# Estimates from a network trained on simulations for known or invented materials (not simulated directly)

ML-DFT-PBEsol run on Tm3Pd8Sb4 in Fm-3m finished: bulk modulus = 132 GPa
ML-DFT-r2SCAN run on NiRhZn2 in C2/m finished: plasma frequency = 5.15 eV
ML-DFT-r2SCAN run on GaSb (100) contacted by ScRu finished: interface energy = -0.31 J/m²
ML-DFT-r2SCAN run on Ti3Cr4SnN4O8 in P-1 finished: static dielectric constant = 24.3
ML-r2SCAN+U run on Na2VHO2 in C2/m finished: electron effective mass = 3.9 electron masses
ML-HSEsol run on Ba4Mg5Al2P8 in Fddd finished: predicted band gap = 1.63 eV
ML-DFT-r2SCAN run on glassy B4Co68Fe18Nb10 (remark: a learned potential made the glass) finished: density = 8.57 g/cm³
ML-DFT-r2SCAN run on Tb3TlHfS7 (10-10) in P63 (remark: 4f levels left out) finished: ionization energy = 5.56 eV
an ML model of the study of a defect (r2SCAN, against HSE06's band edges) run on LiTa3O8 in P21/c, Tc atom occupying a Ta lattice site (Tc_{Ta}) (remark: further charges may be stable) finished: defect's formation energy in mid-gap, under the growth that favours it = 0.66 eV
ML-r2SCAN+rVV10 run on Si0.51Nb0.32Ti0.17O2.16 glass (remark: a learned potential made the glass) finished: Young's modulus = 63 GPa
ML-DFT-r2SCAN run on Y6Th3SiC4Se2 in Amm2 finished: predicted band gap = 0.00 eV
ML-HSE06+SOC run on InxAl1−xAs (x = 0.75)/In0.5Ga0.5As0.625Sb0.375 interface, pseudomorphic on GaSb(110) (remark: this method failed a lab check) finished: hole barrier from the first layer into the second = -0.39 eV